A machine-learned model estimated all of the following values to approximate the stated functional; they are not calculations or measurements. Some random noise has been added.

For a pair made of P at the O position and C at an interstitial site (P_O–C_i) in Cu2O (Pn-3m), we find the estimated DFT-HSE06 pair binding energy for neutral defects (positive = bound) to be 0.4 eV.
The estimated DFT-HSE06 result for the association energy (neutral pair from neutral constituents, > 0 is attractive) of Sc on Ce's site next to interstitial Fe in ceria (CeO2) (Fm-3m) is 2.1 eV.
Note on a defect pair of S incorporated on the Te sublattice and vanadium incorporated on the Zn sublattice in cubic ZnTe: complex binding energy (positive means attraction) for neutral defects with estimated DFT-HSE06 is 0.9 eV.
Q: What is the estimated DFT-HSE06 binding energy E<sub>b</sub> (positive means attraction) for neutral defects for Cl on As's site next to interstitial Sc in zinc-blende AlAs (F-43m)? A: 0.08 eV.
The entry for $\mathrm{Cl_{F}}$–$\mathrm{V_{F}}$ in cubic calcium difluoride records the estimated DFT-HSE06 E$_b$ for neutral defects (> 0 is attractive) as 0.5 eV.
The entry for a defect pair of a P dopant on an O site and the B interstitial (P_O–B_i) in cubic yttrium oxide records the estimated DFT-HSE06 Eb (energy released on pairing) for neutral pair from neutral constituents as about 5.1 eV.
Entry for a cobalt atom occupying a gallium lattice site paired with a tantalum atom occupying a gallium lattice site in gallium antimonide: estimated DFT-HSE06 binding energy E$_b$ (> 0 is attractive) for neutral defects = 0.61 eV.
For Cl on O's site next to interstitial Na in anatase TiO2 (I41/amd), the estimated DFT-HSE06 association energy (positive means attraction) for neutral defects is about 0.01 eV.
When a vacancy–Fe defect pair (VCd–FeCd) in zinc-blende CdTe (No. 216) is treated with estimated DFT-HSE06, the Eb (neutral pair from neutral constituents, isolated defects minus complex) is 1.0 eV.
The estimated DFT-HSE06 data give the binding energy Eb for neutral defects (positive = bound) for a vacancy of O next to P on Ge's site in alpha-quartz GeO2 (P3121) as -0.1 eV.
Here the binding energy (positive if they attract) (between neutral defects) for a defect pair of a Cl substitutional on O and a Cd substitutional on Sn (ClO–CdSn) in rutile tin(IV) oxide (P4₂/mnm) is given by estimated DFT-HSE06 as 3.6 eV.
Within the estimated DFT-HSE06 approximation, the binding energy of the complex for neutral defects (isolated defects minus complex) for the Be–Cl complex (Be(Cu)–Cl(i)) in cuprite (Cu2O) takes the value about 2.5 eV.
For Pt on Si's site next to S on O's site in α-quartz SiO2 (P3221), the complex binding energy (> 0 is attractive) for neutral defects expected from estimated DFT-HSE06 is 2.5 eV.
Density functional theory with estimated DFT-HSE06 puts the binding energy (positive if they attract) (between neutral defects) for a nearest-neighbor Cr_i–H_i pair in wurtzite GaN (P63mc) at about 1.3 eV.
When a tellurium-on-fluorine substitution neighboring interstitial scandium in fluorite calcium difluoride is treated with estimated DFT-HSE06, the pairing energy (energy cost of separating the pair) for neutral pair from neutral constituents is about 5.97 eV.
Within the estimated DFT-HSE06 approximation, the complex binding energy (energy released on pairing) for neutral defects for the (Ni_i–Cl_O) defect complex in θ-Al2O3 takes the value -0.6 eV.
